According to ML-r2SCAN meta-GGA, Gd3TlO6 (Cmc21) has a zero-point energy (ZPE) of 52.1 meV/atom.